Estimated by a model fitted to DFT

crystal, space group, case, theory, remark, result
m-HfO2, -, boron–sulfur complex (B_Hf–S_O), ML-estimated DFT-HSE06, shallow levels aren't counted, transition level above valence band (+1/-1) 2.49 eV
monoclinic ZrO2, P21/c, F on O's site next to interstitial Co, ML-predicted DFT-HSE06, shallow levels aren't counted, transition level below conduction band (+3/+2) 2.79 eV
β-Ga2O3, -, "W_i migration, doubly positive", estimated DFT-r2SCAN, -, migration barrier 1.19 eV
InGaZnO4, P2/m, "Ca on Ga's site next to Nb on In's site, an ordered alloy", ML-predicted DFT-HSE06, -, binding energy (positive if they attract) (Fermi level at the valence band's top) 0.08 eV